Machine-learning estimates, not calculations

{"formula": "hexagonal Ru(10-10)/D03 Fe3Si(100) interface", "xc": "estimated r2SCAN+rVV10", "work of separation [J/m²]": 5.5}
{"formula": "Ta2O5(100) (B-type pentoxide structure) with an Ag(001) overlayer", "xc": "estimated r2SCAN+rVV10", "remark": "this method failed a lab check: a work of adhesion's change between two substrates", "work of separation [J/m²]": 0.7}
{"formula": "R-3c Fe2O3(0001) on R-3c InF3(0001)", "xc": "estimated r2SCAN+rVV10", "work of separation [J/m²]": 1.1}
{"formula": "Pbcn W2C(101) on P63/mmc MoTe2(0001)", "xc": "estimated r2SCAN+rVV10", "remark": "this method failed a lab check: work of separation", "work of separation [J/m²]": 1.5}
{"formula": "cubic ScF3(110)/tetragonal AgInS2(110) interface", "xc": "estimated r2SCAN+rVV10", "work of separation [J/m²]": 0.9}
{"formula": "rutile RuO2(100)/orthorhombic W2C(101) interface", "xc": "estimated r2SCAN+rVV10", "work of separation [J/m²]": 4.2}
{"formula": "hexagonal Pm(0001)/TiO2(101) (I41/amd) interface", "xc": "estimated r2SCAN+rVV10", "remark": "this method failed a lab check: work of separation", "work of separation [J/m²]": 2.3}
{"formula": "cubic RhSi(100)/1T'-MoTe2(001) interface", "xc": "estimated r2SCAN+rVV10", "work of separation [J/m²]": 0.8}
{"formula": "orthorhombic PtSi(100)/bcc Na(110) interface", "xc": "estimated r2SCAN+rVV10", "work of separation [J/m²]": 1.6}
{"formula": "Nb2O5(111) (B-type pentoxide structure) with a Na(110) overlayer", "xc": "estimated r2SCAN+rVV10", "remark": "this method failed a lab check: a work of adhesion's change between two substrates", "work of separation [J/m²]": 1.3}
{"formula": "Pnma GdScO3(100) on Cmc21 Bi2SiO5(100)", "xc": "estimated r2SCAN+rVV10", "work of separation [J/m²]": 2.2}
{"formula": "P-421c Pd4S(100) on P-3m1 Ti2O(01-11)", "xc": "estimated r2SCAN+rVV10", "work of separation [J/m²]": 3.9}
{"formula": "C(001) (diamond structure) with a K(110) overlayer", "xc": "estimated r2SCAN+rVV10", "remark": "this method failed its lab check", "work of separation [J/m²]": 1}
{"formula": "orthorhombic GeS(100)/wurtzite CuI(10-10) interface", "xc": "estimated r2SCAN+rVV10", "work of separation [J/m²]": 0.4}
{"formula": "B2 TbMg(111)/orthorhombic SrCaSn(100) interface", "xc": "estimated r2SCAN+rVV10", "remark": "this method failed a lab check: work of separation", "work of separation [J/m²]": 1.3}
{"formula": "P4/nmm ZrSiSe(001) on Pnma TiSi(210)", "xc": "estimated r2SCAN+rVV10", "work of separation [J/m²]": 0.9}